Estimates, from a fitted model

# ML-estimated Young's modulus E [GPa]; ML-estimated formation enthalpy [eV/atom]; ML-estimated volume per atom [Å³/atom]; ML-estimated thermal conductivity [W/(m K)]; ML-estimated bulk modulus B [GPa]
C2 Nb2 Y1: 250 -0.67 14.64 31.3 170
Au7H8: 44 0.27 11.63 20.1 60
Dy0.3Nb0.7B2: 504 -0.80 9.92 57 240
Ba2YZn3O7: 130 -2.63 14.76 2.03 110
C2 N3 Ta3 Ti2: 450 -1.23 10.52 26.4 330
Ta4CuC3: 330 -0.55 12.31 23.9 270
Hf0.78V0.22C: 440 -0.93 11.89 20.9 250
SnSb1.95Ge0.05Te4: 47 -0.21 31.8 0.68 32
silicon mononitride (Fm-3m): 380 -0.84 9.60 74 200
Fe1 Mn4 Pr1: 100 -0.05 15.92 2.59 90
C5 Ca1 Hf1 Nb1 Ta1 Zr1 (Fm-3m): 370 -0.81 12.70 15.9 210
Ge2 Si3 Ti3: 240 -0.60 14.94 31.3 140
Ba1 Ni1 Sb1: 61 -0.73 27.7 11.7 54
Pd3 Te4: 69 -0.37 22.9 19.1 71
Hf2SnSi: 170 -0.69 19.52 21.1 130
Cs5 Nb4: 11 0.27 48.1 4.70 10
CdC4P9H5: 22 0.16 17.01 2.39 15
Al1 Co9 La2: 110 -0.16 14.89 11.1 110
B2 Fe2 Ni1: 280 -0.28 8.73 19.0 230
Co2B7: 400 -0.17 7.26 25.9 250
CeY2Ni9: 160 -0.38 14.48 7.3 140
Eu1.25Sr0.75AuN: 71 -0.92 23.1 1.54 60
Mg1 Nb2 O1 (P63/mmc): 220 -1.25 14.09 22.7 170
Ti0.05Nb0.95C: 480 -0.73 11.07 49.0 300